Machine-learning estimates, not calculations

ML-r2SCAN+rVV10 run on silver(110) [Fm-3m] on a potassium magnesium hydride (100) [Pm-3m] substrate (remark: this method failed a lab check: work of separation) finished: W_sep = 0.71 J/m^2
ML-r2SCAN+rVV10 run on LaPd3(100) [Pm-3m] on a titanium monoxide (201) [C2/m] substrate finished: W_sep = 2.83 J/m^2
ML-r2SCAN+rVV10 run on ruthenium(10-11) [P6_3/mmc] on an yttrium orthoaluminate (001) [Pnma] substrate (remark: this method failed a lab check: work of separation) finished: W_sep = 1.67 J/m^2
ML-r2SCAN+rVV10 run on diplatinum silicide (100) [I4/mmm] on a thallium bromide (100) [Pm-3m] substrate (remark: this method failed a lab check: work of separation) finished: W_sep = 0.61 J/m^2
ML-r2SCAN+rVV10 run on Pm-3m YZn(100) on I-4 Cu2ZnSnS4(100) (remark: this method failed a lab check: work of separation) finished: W_sep = 3.05 J/m^2
ML-r2SCAN+rVV10 run on CuAu(101) [P4/mmm] on a hafnium nitride (100) [Fm-3m] substrate finished: W_sep = 2.45 J/m^2
ML-r2SCAN+rVV10 run on calcium(100) [Fm-3m] on a carbon(100) [Fd-3m] substrate (remark: this method failed a lab check: work of separation) finished: W_sep = 3.48 J/m^2
ML-r2SCAN+rVV10 run on Pt2B(0001) [P6_3/mmc] on an iridium monosilicide (101) [Pnma] substrate finished: W_sep = 3.15 J/m^2
ML-r2SCAN+rVV10 run on CoGa(111) [Pm-3m] on a NdCd(100) [Pm-3m] substrate finished: W_sep = 3.75 J/m^2
ML-r2SCAN+rVV10 run on Mo2GaC(0001) [P6_3/mmc] on a titanium trialuminide (001) [I4/mmm] substrate finished: W_sep = 5.01 J/m^2
ML-r2SCAN+rVV10 run on Ti3AlC(111) [Pm-3m] on a Hf3Si2(111) [P4/mbm] substrate finished: W_sep = 4.34 J/m^2
ML-r2SCAN+rVV10 run on NdZn(110) [Pm-3m] on a CaCd2As2(0001) [P-3m1] substrate (remark: this method failed a lab check: work of separation) finished: W_sep = 1.5 J/m^2